crystal & symmetry & case & method & remark & result \\
\hline
orthorhombic TaSb3H4O12 & Pnma & H-site N, in the growth environment that most promotes this defect & ML-r2SCAN with HSE06 band edges & further charges may be stable & midgap formation energy 3.1 eV \\
monoclinic Te4Ti2O & C2/m & (001) slab & ML-r2SCAN meta-GGA & - & work function Φ 5.1 eV \\
monoclinic NaSb & P21/c & Sb-site Fe & ML-r2SCAN+rVV10 with HSE06 band edges & further charges may be stable & acceptor ionization energy (0/−) 0.6 eV \\
monoclinic Ca3Si8As14 & P21/c & As-site C, in the growth environment that most promotes this defect & ML-r2SCAN with HSE06 band edges & further charges may be stable & midgap formation energy 1.7 eV \\